To the reader: each result here is what a machine-learned model estimates the named functional would give, not a calculation or measurement. Some random noise has been added.

Estimated r2SCAN+rVV10 work of separation after relaxation for the Ag (111)-on-Mo5Si3 (101) interface carrying 1.2e15 N atoms per square centimetre (remark: this method has passed no lab check, and failed one on pairs that react): 1.5 J m-2.
The estimated r²SCAN data give the interfacial segregation energy (energy at the preferred interface site, taking the semiconductor interior as zero) for a-SiO1.22N0.52 on Si (100) with a single Ti interstitial at the interface (remark: an idealized interface; a learned potential made the glass) as -0.7 eV.
Question: For interstitial Cu bound to a complex of one vacancy and two C on adjoining lattice sites in diamond-cubic Ge (Fd-3m), what is the trap binding energy (last interstitial only, all species neutral, positive if trapped) in estimated HSE? Answer: about 3.41 eV.
For a system consisting of Ti3Rh5 on Si (110) with an interstitial S atom at the interface (remark: an idealized interface), the estimated r²SCAN segregation energy (minimum dopant energy over interface sites minus its energy within the semiconductor) is -2.5 eV.
In this work, the binding energy for neutral pair from neutral constituents (energy released on pairing) for a niobium interstitial adjacent to a rhenium atom occupying a boron lattice site in hexagonal BN at the estimated HSE level is about 2.4 eV.
Within estimated r²SCAN, the interfacial segregation energy (energy at the preferred interface site, taking the semiconductor interior as zero) for interstitial Au at the interface of Ge (111) with an overlayer of La5Si3 (remark: an idealized interface) comes to -2.9 eV.
Next is the interface between NiAl (110) and MoSi2 (001) containing S at an areal density of 13.0 nm^-2 (remark: not checked against measurements), where estimated r²SCAN puts the separation energy per unit area (after relaxation, impurity kept on the side that minimizes the energy) at 2.0 J m-2.
For reference, the estimated HSE association energy for neutral pair from neutral constituents (isolated defects minus complex) for a lanthanum substitutional on indium adjacent to the platinum interstitial in zinc-blende InP is 0.83 eV.
Question: For a substitutional Sb atom at the Ge (100) face beneath a layer of La5Si3 (remark: an idealized interface), what is the interface segregation energy in estimated r²SCAN? Answer: -1.7 eV.
Checked the estimated HSE binding energy (positive if they attract) (between neutral defects) for a complex of a ruthenium interstitial defect and a cobalt interstitial defect in C (Fd3̄m) and got about 3.7 eV.
Note on the complex formed when one O atom in an interstitial position joins the dopant-decorated vacancy Be3V in diamond-cubic Ge: interstitial detachment energy (cost of moving the added interstitial far from the cluster, all species neutral) with estimated HSE is about 3.3 eV.
